Machine-learning estimates, not calculations

Task: estimate the ML-predicted r2SCAN+rVV10 result for a film of P63/mmc Re(10-11) on I41/amd BaCu2O2(100) (remark: this method failed a lab check: work of separation).
Answer: W_sep 2.11 J/m2

Q: What does ML-predicted r2SCAN+rVV10 give for a film of P6/mmm CoSn(0001) on Pm-3m PdCu3(111)?
A: The W_sep is 3.66 J/m2.

Task: estimate the ML-predicted r2SCAN+rVV10 result for Fddd TiSi2(010) on R-3 ZnGeO3(0001) (remark: this method failed a lab check: work of separation).
Answer: W_sep 1.34 J/m2

Task: estimate the ML-predicted r2SCAN+rVV10 result for a film of Pm-3m YPd3(111) on Pnna BiTaO4(010) (remark: this method failed a lab check: work of separation).
Answer: W_sep 1.8 J/m2